| Compound | Symmetry | Case | Method | Remark | Result |
|---|---|---|---|---|---|
| Sr2CaUO6 | P21/c | at 300 K | ML-r²SCAN | - | isotopically pure lattice thermal conductivity 2.82 W/(m K) |
| CNiH2(H2) | P-1 | - | ML-r²SCAN+U | - | bulk modulus 19.4 GPa |
| lithium nickel oxide LiNiO | I4/mmm | Ni_Li | ML-r²SCAN with HSE06 band edges | further charges may be stable | transition level above valence band (0/-1) 1.64 eV |
| Sr6Y3Br3O7F4 | P21 | - | ML-r²SCAN | - | hole mass 4.4 m_e |